Approximate values: calculated results with some random noise added.

Within approximate DFT (r2SCAN), the vacancy–solute binding energy (positive values indicate attraction) for migration of the Ta_{Au}–V_{Au} pair in fcc gold comes to about 0.1 eV.
For the CBO (In0.5625Al0.4375As − GaAs0.5Sb0.5) of GaAs0.5Sb0.5/In0.5625Al0.4375As on GaAs0.5Sb0.5(001), approximate HSE06 with spin–orbit coupling yields 0.10 eV.
For the CBO (LaAl0.5Sc0.5O3 − KNbO3) of the interface of KNbO3 with LaAl0.5Sc0.5O3 on a (001) SrTiO3 substrate (remark: this method failed a lab check: barrier for electrons), approximate dielectric-dependent hybrid with spin–orbit coupling yields 3.39 eV.
In approximate hybrid DFT (HSE06), the (-/2-) charge transition level above the VBM associated with a defect pair of a Hf dopant on a Si site and a C dopant on a N site (HfSi–CN) in β-trisilicon tetranitride (remark: some electrons of C_N–Hf_Si(-2) may be the host's own) is 5.26 eV.
Approximate hybrid DFT (HSE06) | migration of the Sb_{Si}–V_{Si} pair in 4H-carborundum (q = -2, unpaired electrons: 1) | E_m (along [1 2 0] and possibly other directions) | about 3.15 eV
Within the approximate HSE06 with spin–orbit coupling approximation, the shift in the Schottky barrier for electrons for Sn for Ge in plane 1 (site 3, with 3 Ti, 1 Ge and 2 Si as neighbours) at a contact of amorphous Ti0.62(Si,Ge)0.38 on Si0.5Ge0.5, sample 3 takes the value about 0.07 eV.
With exchange and correlation described by approximate r2SCAN+rVV10 with HSE06 band edges, the VBO (SnO − MoS2) for P4/nmm SnO(001)/R3m MoS2(0001) is 1.3 eV.
For reference, the approximate DFT (r2SCAN) 3D migration barrier for migration of the Be_{Ca}–V_{Ca} pair in fluorite-type calcium difluoride (q = -2) is about 2.0 eV.
Based on approximate DFT (r2SCAN), the migration barrier along [0 1 0] for Cr hopping between interstitial positions in orthorhombic yttrium(III) fluoride (q = 0, unpaired electrons: 4) is estimated at 0.23 eV.
